Estimates from a network trained on simulations for real and hypothetical materials

## Ge16Sb12Se72 glass
ML-r2SCAN with HSE06's shift results
remark: a learned potential made the glass; this method failed a lab check
estimated Tauc gap: 1.6 eV

## S62Si20Te18 glass
ML-r2SCAN with HSE06's shift results
remark: a learned potential made the glass; this method failed a lab check
estimated Tauc gap: 1.3 eV

## amorphous P16Ge4Se80
ML-r2SCAN with HSE06's shift results
remark: a learned potential made the glass; this method failed a lab check
estimated Tauc gap: 1.5 eV

## amorphous Si53La32Ca15 oxide
ML-r2SCAN with HSE06's shift results
remark: a learned potential made the glass; this method failed a lab check
estimated Tauc gap: 6.4 eV

## Si0.73Zr0.27OxNy glass (N/(N+O) = 0.5)
ML-r2SCAN with HSE06's shift results
remark: a learned potential made the glass; this method failed a lab check
estimated Tauc gap: 3.7 eV

## amorphous Ta72Fe21La7 oxide
ML-r2SCAN with HSE06's shift results
remark: a learned potential made the glass; this method failed a lab check
estimated Tauc gap: 4.5 eV

## HfO2-Al2O3-Y2O3-Ta2O5 glass (17.5 mol% Al2O3, 14.7 mol% Y2O3 and 7.7 mol% Ta2O5, balance HfO2)
ML-r2SCAN with HSE06's shift results
remark: a learned potential made the glass; this method failed a lab check
estimated Tauc gap: 5.2 eV

## Al2O3-ZrO2-HfO2 glass (32.9 mol% HfO2 and 26.6 mol% Al2O3, balance ZrO2)
ML-r2SCAN with HSE06's shift results
remark: a learned potential made the glass; this method failed a lab check
estimated Tauc gap: 5.4 eV

## As9Mo30Sb30Se31 glass
ML-r2SCAN with HSE06's shift results
remark: a learned potential made the glass; this method failed a lab check
estimated Tauc gap: 1.4 eV

## SiO2-CaO-B2O3 glass (26 mol% CaO and 4.2 mol% B2O3, balance SiO2)
ML-r2SCAN with HSE06's shift results
remark: a learned potential made the glass; this method failed a lab check
estimated Tauc gap: 6.8 eV

## Ge25S42Sb33 glass
ML-r2SCAN with HSE06's shift results
remark: a learned potential made the glass; this method failed a lab check
estimated Tauc gap: 0.7 eV

## SnO2-Ga2O3-ZnO glass (20.1 mol% ZnO and 11.7 mol% Ga2O3, balance SnO2)
ML-r2SCAN with HSE06's shift results
remark: a learned potential made the glass; this method failed a lab check
estimated Tauc gap: 2.3 eV

## Ta2O5/P2O5/Al2O3-doped SiO2 glass (16 mol% Ta2O5, 5.6 mol% P2O5 and 1.9 mol% Al2O3)
ML-r2SCAN with HSE06's shift results
remark: a learned potential made the glass; this method failed a lab check
estimated Tauc gap: 5.3 eV

## Hf0.6Zr0.25Si0.15OxNy glass (N/(N+O) = 0.06)
ML-r2SCAN with HSE06's shift results
remark: a learned potential made the glass; this method failed a lab check
estimated Tauc gap: 4.6 eV

## TiO2-HfO2-Ta2O5 glass (22.7 mol% HfO2 and 3.1 mol% Ta2O5, balance TiO2)
ML-r2SCAN with HSE06's shift results
remark: a learned potential made the glass; this method failed a lab check
estimated Tauc gap: 4.1 eV

## In12Sb35Se16Te37 glass
ML-r2SCAN with HSE06's shift results
remark: a learned potential made the glass; this method failed a lab check
estimated Tauc gap: 0.7 eV

## amorphous Fe69Ge19Ti7Nb5 oxide
ML-r2SCAN with HSE06's shift results
remark: a learned potential made the glass; this method failed a lab check
estimated Tauc gap: 4.0 eV

## amorphous Hf13Ge15Sb8Te64
ML-r2SCAN with HSE06's shift results
remark: a learned potential made the glass; this method failed a lab check
estimated Tauc gap: 0.8 eV

## Si0.81Li0.13B0.06O1.775 glass
ML-r2SCAN with HSE06's shift results
remark: a learned potential made the glass; this method failed a lab check
estimated Tauc gap: 7.5 eV

## WO3-Bi2O3-TeO2 glass (14.7 mol% TeO2 and 13 mol% Bi2O3, balance WO3)
ML-r2SCAN with HSE06's shift results
remark: a learned potential made the glass; this method failed a lab check
estimated Tauc gap: 3.9 eV

## amorphous Sr44Y33Mg23 oxynitride with 65% N
ML-r2SCAN with HSE06's shift results
remark: a learned potential made the glass; this method failed a lab check
estimated Tauc gap: 2.5 eV

## Si0.46W0.42Zr0.07B0.05OxNy glass (N/(N+O) = 0.45)
ML-r2SCAN with HSE06's shift results
remark: a learned potential made the glass; this method failed a lab check
estimated Tauc gap: 3.3 eV

## SrO-SiO2-HfO2 glass (23 mol% SiO2 and 20 mol% HfO2, balance SrO)
ML-r2SCAN with HSE06's shift results
remark: a learned potential made the glass; this method failed a lab check
estimated Tauc gap: 5.4 eV

## Ge46Se29Te25 glass
ML-r2SCAN with HSE06's shift results
remark: a learned potential made the glass; this method failed a lab check
estimated Tauc gap: 0.6 eV

## In2O3/Ta2O5-doped SnO2 glass (17.7 mol% In2O3 and 4.3 mol% Ta2O5)
ML-r2SCAN with HSE06's shift results
remark: a learned potential made the glass; this method failed a lab check
estimated Tauc gap: 2.5 eV

## Si0.92B0.08OxNy glass (N/(N+O) = 0.37)
ML-r2SCAN with HSE06's shift results
remark: a learned potential made the glass; this method failed a lab check
estimated Tauc gap: 5.3 eV

## amorphous Y46Si19La18Hf17 oxide
ML-r2SCAN with HSE06's shift results
remark: a learned potential made the glass; this method failed a lab check
estimated Tauc gap: 5.7 eV

## Al0.9Y0.1O1.5 glass
ML-r2SCAN with HSE06's shift results
remark: a learned potential made the glass; this method failed a lab check
estimated Tauc gap: 5.8 eV

## Hf0.63Si0.37O2 glass
ML-r2SCAN with HSE06's shift results
remark: a learned potential made the glass; this method failed a lab check
estimated Tauc gap: 5.8 eV

## P44S15Te41 glass
ML-r2SCAN with HSE06's shift results
remark: a learned potential made the glass; this method failed a lab check
estimated Tauc gap: 0.8 eV

## As15Ge12Si27Te46 glass
ML-r2SCAN with HSE06's shift results
remark: a learned potential made the glass; this method failed a lab check
estimated Tauc gap: 0.9 eV

## As11Ba27S11Sb51 glass
ML-r2SCAN with HSE06's shift results
remark: a learned potential made the glass; this method failed a lab check
estimated Tauc gap: 1.0 eV